| Compound | Method | Remark | Density ρ [g/cm^3] |
|---|---|---|---|
| amorphous Ge33As39Se28 | ML-r²SCAN+rVV10 | a learned potential made the glass | 4.78 |